# Learned estimates of DFT results for known or invented materials (not calculations)

With ML-r2SCAN+rVV10, we obtain for KPSeS2 (No. 71) a hole density of states mass of 2.44 m_e.

With ML-r²SCAN, we obtain for Gd4Si3S12 (No. 14) a hole density of states mass of 3.88 m_e.

With ML-r2SCAN+rVV10, we obtain for AlGa2SbP2 (No. 5) a hole density of states mass of 0.75 m_e.

With ML-r²SCAN, we obtain for Rb3LiPdO4 (No. 14) a hole density of states mass of 11.6 m_e.

With ML-r²SCAN, we obtain for KUPuO6 (Imma) a hole density of states mass of 6.3 m_e.

With ML-r2SCAN+rVV10, we obtain for Cs2SnSe4 (No. 62) a hole density of states mass of 3.18 m_e.

Calculations on BaScHN2 (Cm) with ML-r²SCAN yield a hole density of states mass of 2.85 m_e.

Calculations on ScAgSi (No. 216) with ML-r²SCAN yield a hole density of states mass of 2.18 m_e.

With ML-r2SCAN+rVV10, we obtain for ordered Ba1.5Sr1.5Br2O2 (No. 11) a hole density of states mass of 10.7 m_e.

Calculations on SrBaHgAs2 (No. 36) with ML-r2SCAN+rVV10 yield a hole density of states mass of 0.47 m_e.

Calculations on CuLuS2 (No. 156) with ML-r²SCAN yield a hole density of states mass of 1.32 m_e.

Calculations on Cs3Zn2PaO6 (No. 164) with ML-r²SCAN yield a hole density of states mass of 4.0 m_e.

Calculations on K3TeSe2Cl (No. 38) with ML-r2SCAN+rVV10 yield a hole density of states mass of 2.85 m_e.

Calculations on Rb2LiLa(BO3)2 (No. 65) with ML-r²SCAN yield a hole density of states mass of 4.3 m_e.

With ML-r2SCAN+rVV10, we obtain for C8H16N2O8Te2 (P-1) a hole density of states mass of 7.1 m_e.

With ML-r2SCAN+U, we obtain for MnSb2SiO6 (No. 2) a hole density of states mass of 6.9 m_e.

Calculations on K4Na5Hf2CuO12 (No. 2) with ML-r²SCAN yield a hole density of states mass of 11.5 m_e.

Calculations on CuLaSeS (No. 24) with ML-r²SCAN yield a hole density of states mass of 1.22 m_e.

Calculations on Gd2Mo4O15 (No. 2) with ML-r²SCAN yield a hole density of states mass of 11.8 m_e.

Calculations on Hg2ZrO4 (No. 70) with ML-r²SCAN yield a hole density of states mass of 4.0 m_e.

Calculations on B15H15NSe2 (No. 2) with ML-r2SCAN+rVV10 yield a hole density of states mass of 7.1 m_e.

With ML-r²SCAN, we obtain for Ac2Gd2TeMoO12 (P-31c) a hole density of states mass of 5.9 m_e.

Calculations on Sb7FeI12 (No. 148) with ML-r2SCAN+rVV10 yield a hole density of states mass of 3.87 m_e.

Calculations on Cs4Au2BiSb (Amm2) with ML-r²SCAN yield a hole density of states mass of 2.44 m_e.

Calculations on NH3SiH3 (No. 36) with ML-r2SCAN+rVV10 yield a hole density of states mass of 3.47 m_e.

Calculations on MnSn3HgIrS3 (No. 33) with ML-r²SCAN yield a hole density of states mass of 1.42 m_e.

With ML-r2SCAN+rVV10, we obtain for Cs3MoN3 (C2/m) a hole density of states mass of 4.6 m_e.

Calculations on BaNd2Fe3C4O15 (P21/c) with ML-r2SCAN+U yield a hole density of states mass of 18.9 m_e.

With ML-r2SCAN+rVV10, we obtain for C8H9ClN4O (No. 2) a hole density of states mass of 8.1 m_e.

With ML-r2SCAN+U, we obtain for AgBiZnF6 (No. 163) a hole density of states mass of 13.8 m_e.

Calculations on Sr2PdMoO6 (No. 58) with ML-r²SCAN yield a hole density of states mass of 6.2 m_e.

With ML-r²SCAN, we obtain for YTl2FeO6 (No. 29) a hole density of states mass of 3.52 m_e.